Surrogate-model predictions for real and hypothetical materials (not simulated directly):

ML-r²SCAN run on NiSb₂/Ge(111) contact finished: energy per unit interface area = 0.66 J m⁻²
ML-r²SCAN run on YTe/AlP(110) contact finished: energy per unit interface area = 0.26 J m⁻²
ML-r²SCAN run on Nb₃Ga/GaAs(001) contact finished: energy per unit interface area = 0.54 J m⁻²
ML-r²SCAN run on Y₂C/ZnO(0001) contact finished: energy per unit interface area = -6.81 J m⁻²
ML-r²SCAN run on YPt₃/ZnS(001) contact finished: energy per unit interface area = 0.20 J m⁻²
ML-r²SCAN run on Er₃Si₅/F-terminated diamond(110) contact finished: energy per unit interface area = -4.43 J m⁻²
ML-r²SCAN run on Hf2Ga3 on 4H-SiC(0001) finished: energy per unit interface area = 1.70 J m⁻²
ML-r²SCAN run on Ti₅Sn₃/F-terminated diamond(001) contact finished: energy per unit interface area = -2.65 J m⁻²
ML-r²SCAN run on VH₂/AlSb(001) contact finished: energy per unit interface area = 1.06 J m⁻²
ML-r²SCAN run on NiSi/CdTe(110) contact finished: energy per unit interface area = 1.34 J m⁻²
ML-r²SCAN run on Fe/InAlP₂(110) contact finished: energy per unit interface area = 3.37 J m⁻²
ML-r²SCAN run on TaPd₃/InP(001) contact finished: energy per unit interface area = 0.40 J m⁻²
ML-r²SCAN run on CuAl/Si(001) contact, with interfacial Ag finished: energy per unit interface area = 1.22 J m⁻²
ML-r²SCAN run on Y₃Ge₅/β-Ga₂O₃(100) contact finished: energy per unit interface area = -3.19 J m⁻²
ML-r²SCAN run on ErS/GaSb(110) contact finished: energy per unit interface area = 0.41 J m⁻²
ML-r²SCAN run on WNi₄/Ga₂AsSb(001) contact finished: energy per unit interface area = 0.65 J m⁻²
ML-r²SCAN run on GdB₆/Ge(110) contact finished: energy per unit interface area = 1.08 J m⁻²
ML-r²SCAN run on LaB6 on InAlAs2(001) finished: energy per unit interface area = 0.92 J m⁻²
ML-r²SCAN run on TiPdGe/ZnTe(110) contact finished: energy per unit interface area = 0.94 J m⁻²
ML-r²SCAN run on Y3Ge5 on BP(001) finished: energy per unit interface area = 0.52 J m⁻²
ML-r²SCAN run on NiP₃/6H-SiC(000-1) contact finished: energy per unit interface area = 1.55 J m⁻²
ML-r²SCAN run on NbNi₃/Ga₂AsP(110) contact finished: energy per unit interface area = 0.85 J m⁻²
ML-r²SCAN run on Mg₂La/GaAs(001) contact finished: energy per unit interface area = -1.52 J m⁻²
ML-r²SCAN run on VB/ZnS(001) contact finished: energy per unit interface area = 1.99 J m⁻²